ML estimates for possibly hypothetical materials (not simulated directly).

When amorphous C6N18Si76 (density 2.391 g/cm³) is calculated with ML-DFT (r2SCAN) (remark: a learned potential made the glass), the total dielectric constant (electronic + ionic) is 16.0.